Approximate values from a learned model for materials that may not exist

When the (001) face of tetragonal Ti2AuC in P4/nmm is calculated with ML-r2SCAN meta-GGA, the surface energy σ is 1.1 J/m².

When rhombohedral K9Be3B10O21(BO3) in R3 is calculated with ML-r2SCAN meta-GGA, the high-frequency dielectric constant ε∞ (r2SCAN) is 2.3.

When Ti(10-10) (P63/mmc)/Sr2PdO3(001) (Immm) is calculated with ML-r2SCAN+rVV10 with HSE06 band edges (remark: this method failed a lab check), the barrier height ΦBn is 0.5 eV.

When amorphous Al71W29 oxynitride with 43% N is calculated with ML-r2SCAN meta-GGA (remark: a learned potential made the glass), the static relative permittivity is 12.

When tetragonal Li4SrN2 in I41/amd is calculated with ML-HSE06 hybrid DFT, the predicted band-gap energy is 1.7 eV.

When substitutional As on the S site in monoclinic Zn4(P2S6)3 in C2/m is calculated with ML-r2SCAN+rVV10 with HSE06 band edges (remark: further charges may be stable), the (+/0) level relative to the valence band maximum is 0.7 eV.

When hexagonal ordered Cs0.2K0.8Br in P-62c is calculated with ML-r2SCAN+rVV10, the effective mass of a hole (m*h) is 4 m_0.

We ran ML-r2SCAN meta-GGA on tetragonal Zr8Zn2FeGe3 in I422 and found that its resistivity ρ at 300 K is 119 micro-ohm cm.

When amorphous As–Sb–Se (13 at.% As, 12 at.% Sb and 75 at.% Se) is calculated with ML-r2SCAN+D3 (remark: a learned potential made the glass), the ΔE_form is 0.0 eV/atom.

We ran ML-r2SCAN meta-GGA on a dilute Ru solute in Nb in Im-3m and found that its ΔH_sol (elemental solute reference) is -1.1 eV.

When amorphous Si61Al30Zr9 oxide is calculated with ML-r2SCAN+rVV10 (remark: a learned potential made the glass), the volumetric mass density is 2.7 g/cm^3.

We ran ML-r2SCAN meta-GGA on orthorhombic Ca2Pd4In3Si in Immm and found that its predicted band-gap energy is 0.0 eV.

When the (101) face of tetragonal YNi2Al2 in I4/mmm is calculated with ML-r2SCAN+rVV10, the surface energy σ is 2.0 J/m².

We ran ML-r2SCAN+rVV10, quasi-harmonic to first order on rhombohedral Ca6Ta6Pd4W in R-3 and found that its direction-averaged linear expansion coefficient αL(300 K) computed with the r2SCAN functional is 10 ppm/°C.

When cubic ZrNb3C4 in I4132 is calculated with ML-r2SCAN meta-GGA, the resistivity ρ at 300 K is 38 micro-ohm cm.

We ran ML-HSE06 hybrid DFT on NdBi2TiNbO9 in P21 (remark: 4f levels left out) and found that its predicted band-gap energy is 3.9 eV.